Surrogate-model predictions

We ran estimated r²SCAN+rVV10 on the YPd3(100) [Pm-3m]/LaBi(100) [Fm-3m] interface and found that its work of separation is 2.1 J/m². We ran estimated r²SCAN+rVV10 on the V2AlC(10-10) [P6_3/mmc]/Ca2AsI(10-14) [R-3m] interface (remark: this method failed a lab check: work of separation) and found that its work of separation is 0.9 J/m². When the TaAs2(10-1) [C2/m]/PdTe2(0001) [P-3m1] interface is calculated with estimated r²SCAN+rVV10, the work of separation is 0.7 J/m². We ran estimated r²SCAN+rVV10 on P6/mmm SrPd5(10-10) on C2/c LiTa3O8(010) (remark: this method failed a lab check: work of separation) and found that its work of separation is 1.6 J/m².